AuTaO4 (P21/m); ML-r2SCAN (remark: without LO-TO splitting); highest phonon wavenumber at q = 0 (without LO–TO splitting): 862 cm-1
Mg2CdSeS2 (Cmc21); ML-r2SCAN; r2SCAN electronic dielectric constant: 4.4
GeSe (R3m, no. 160); ML-r2SCAN+rVV10; hole effective mass: 0.28 mₑ
Sr2SiGe2S7 (P1, no. 1); ML-r2SCAN+rVV10 (remark: without LO-TO splitting); highest phonon wavenumber at q = 0 (without LO–TO splitting): 554 cm-1